# A fitted model's guesses for possibly hypothetical materials (not calculations)

Compound; Symmetry; Functional; Direct optical absorption onset E_onset at 10 μm⁻¹ [eV]
Li2FeVP2Te8F2; P-1; ML-r2SCAN+U shifted to the HSE06 gap; 1.57
C6H8Br4Ru4Pd; P21/c; ML-r2SCAN+rVV10 shifted to the HSE06 gap; 2.36